| formula | theory | remark | predicted optical band gap (Tauc) [eV] |
|---|---|---|---|
| non-crystalline Se44Te31P13Ge12 | ML-r2SCAN with HSE06's shift | a learned potential made the glass; this method failed a lab check | 1.02 |